Estimates from a network trained on simulations for possibly hypothetical materials (not simulated directly):

We ran ML-r2SCAN on Li3GeS2 [P2/m, #10] and found that its m_h is 0.6 m_e.
When BiCu3Tc4O12 [Im-3, #204] is calculated with ML-r²SCAN+U, the m_h is 2.2 m_e.
We ran ML-r²SCAN+rVV10 on Cs3CaCl5 [I4/mcm, #140] and found that its m_h is 4 m_e.
When Tl2Ge3P3Se12 [P21/c, #14] is calculated with ML-r2SCAN, the m_h is 2.8 m_e.
When K2AcNpO6 [R-3, #148] is calculated with ML-r2SCAN, the m_h is 3.0 m_e.
We ran ML-r²SCAN+rVV10 on TaSb7Se13 [R3m, #160] and found that its m_h is 0.7 m_e.
When BiFe3O6 [C2] is calculated with an ML model of a calculation of effective masses (r²SCAN on HSE06's structure, without spin-orbit coupling), the average hole effective mass is 2.1 m_e.
We ran ML-r2SCAN on Rb8SCl6 [R-3, #148] and found that its m_h is 19 m_e.
When KLuSiS4 [P21, #4] is calculated with ML-r²SCAN+rVV10, the m_h is 1.3 m_e.
We ran ML-r2SCAN on SrMg2CuF8 [Cmmm, #65] and found that its m_h is 25 m_e.
When Sr2FeCrO8 [C2221, #20] is calculated with ML-r2SCAN, the m_h is 6 m_e.
When CuMnF6 [C2221, #20] is calculated with ML-r2SCAN, the m_h is 4 m_e.